R-3m RbErO2(10-14) on P63/mmc YCuO2(11-20), fit 2 / ML-r2SCAN+rVV10 (remark: this method failed a lab check) / interface separation energy: 1.2 J m⁻²
NbCoB in Pnma / ML-DFT-PBEsol / modulus of rigidity (G): 165 GPa
amorphous SiO₂/HfO₂ with a mixed-oxide dipole layer (50% Pb, 50% Nb, 10.9×10¹⁴ cations/cm²) / ML-DFT-r2SCAN (remark: a learned potential made the glass; this method failed a lab check; the HfO2 is largely crystalline) / ΔV_T: -0.50 V
La₂Li₄Mg₃Nb₈O₂₀ in P1̄, No. 2 / ML-DFT-r2SCAN / m_e*: 4 m_e